ML-r2SCAN predicts that the (001) surface of Al3VFe2B4C (space group Pmmm) has an adsorption energy of CO by r2SCAN of -1.45 eV. ML-r2SCAN+rVV10 gives a film of Co (0001) on NbN (110) (remark: this method failed a lab check) a work of separation of 3.60 J/m². ML-r2SCAN+rVV10 gives WN (0001) [P-6m2] covered by Ti (0001) [P63/mmc] (remark: this method failed a lab check) a work of separation of 6.96 J/m². ML-r2SCAN with hybrid band edges predicts that a-Hf0.9Si0.1O2/Ge (remark: a learned potential made the glass; this method failed a lab check) has an electron barrier of 2.85 eV. ML-PBEsol gives the Hf3NZn2 (210) surface (space group #213) a surface energy of 2.08 J/m2. ML-r2SCAN+rVV10 predicts that H30C30NClO3 (space group #11) has a hole mass of 9.7 m_e. ML-r2SCAN+U predicts that Cu2F12TeTlY (space group #160) has a hole mass of 7.3 m_e. ML-r2SCAN predicts that Ca2O2SeSr2Te (space group #156) (T/K = 300) has an isotopically pure lattice thermal conductivity of 3.3 W/(m K). ML-r2SCAN+rVV10 gives Al2As4BaSr2 (space group #12) an estimated band gap of 0.42 eV. ML-r2SCAN predicts that a neutral Dy vacancy in Sr2DySbO6 (space group P21/c) (Dy-rich) has a formation energy of 14.19 eV. ML-r2SCAN predicts that HoPdSn (space group Pnma) has a plasma frequency of 3.86 eV. an ML model of the study of adsorption in HSE06+D4 (starting from r2SCAN's structures) predicts that the ordered Ga0.2Al0.8Sb (100) surface (space group #44) has an adsorption energy of S by HSE06+D4 of -0.59 eV. ML-r2SCAN+rVV10 predicts that amorphous Ge6Zr5Se69Te20 (remark: a learned potential made the glass) has a formation energy of -0.07 eV/atom. ML-r2SCAN+rVV10 with HSE06 band edges predicts that a PrMg (100) [Pm-3m] contact on LaYO3 (100) [Pnma] (remark: this method failed a lab check; 4f levels left out) has an electron barrier of 1.69 eV. ML-r2SCAN predicts that Nb4S6Te2Ti (space group #194) has an estimated band gap of 0.00 eV. ML-r2SCAN+rVV10 with HSE06 band edges gives a Mo2C (010) [Pbcn] contact on LaNbO4 (010) [C2/c], fit 2 (remark: this method failed a lab check) an electron barrier of 0.93 eV. ML-r2SCAN+rVV10 predicts that the (130) surface of Ba3AgF7 (space group Cmcm) has an ionization energy of 4.87 eV. ML-r2SCAN gives the Au3Pd4Zn2 (001) surface (space group #12) a work function of 4.91 eV. ML-r2SCAN+rVV10 predicts that R-3c Ti2O3(0001) on P4/nmm Bi2OS2(001) (remark: this method failed a lab check) has a work of separation of 1.68 J/m². ML-r2SCAN predicts that the (10-14) surface of Sr3TbZn2As4 (space group R-3m) has a work function of 2.94 eV. ML-HSE06 + spin-orbit coupling predicts that In0.25Ga0.75As0.5Sb0.5/In0.3125Al0.6875As0.875P0.125 on InP0.9375Sb0.0625(001) (remark: this method failed a lab check) has an electron barrier from the first layer into the second of 0.45 eV. ML-r2SCAN+rVV10 predicts that the Bi2CaPa (01-15) surface (space group #166) has a surface energy of 0.79 J/m2. ML-r2SCAN+rVV10 gives HLaN2O2RaSi (space group #2) a hole mass of 2.12 m_e. ML-r2SCAN predicts that Nb3VC (space group Cmcm) has an estimated band gap of 0.00 eV.